Provenance: each value below was estimated by a machine-learned model emulating the named method, and none was calculated or measured. Some random noise has been added.

ML-estimated HSE06 puts the defect-defect binding energy for the nearest-neighbour pair of one Te atom in place of a host O atom and one Cl atom in place of a host O atom in Si2N2O (remark: all defects neutral) at -0.3 eV.
Result for an interstitial vanadium atom next to an extra F atom between lattice sites in ZrO2, ML-estimated HSE06 level, binding energy (neutral pair relative to its separate neutral parts, positive if bound): about 4.47 eV.
Modelling the Ag-on-W substitution directly beside an extra Na atom between lattice sites in bulk 2H-WS2 with ML-estimated HSE06, one finds that the neutral-pair binding energy is 1.0 eV.
With exchange and correlation described by ML-estimated HSE06, the pair binding energy (neutral charge states, negative if unbound) for one Sc atom in an interstitial position with the Zn_Cu substitutional defect as its nearest neighbour in cuprite Cu2O is 1.0 eV.
Our ML-estimated HSE06 estimate of the neutral-pair binding energy for substitutional In on the B site with substitutional Pt on the B site as its nearest neighbour in bulk hexagonal BN is about 1.2 eV.
For a system consisting of substitutional O on the S site and the H_i defect on neighbouring sites in zinc-blende ZnS (remark: all defects neutral), the ML-estimated HSE06 pair binding energy is 2.2 eV.
The table lists the ML-estimated HSE06 binding energy (separated minus paired, all defects neutral) for the Br_S substitutional defect and a vacancy left by a missing Mo atom side by side in MoS2 (P63/mmc) as 1.8 eV.
Applied to the Se-on-O substitution and the Ag_Zr substitutional defect on neighbouring sites in ZrO2 (P21/c), ML-estimated HSE06 gives the binding energy (separated minus paired, all defects neutral) as 2.1 eV.
Within ML-estimated HSE06, the pairwise binding energy for a pair of adjacent defects in 3C-SiC comprising the Co interstitial and substitutional Bi on the C site (remark: all defects neutral) comes to about 0.1 eV.
In the case of an interstitial Mn atom immediately neighbouring a single Pd interstitial in InGaAs2 (P-4m2), the binding energy (neutral pair relative to its separate neutral parts, positive if bound) from ML-estimated HSE06 is 1.29 eV.
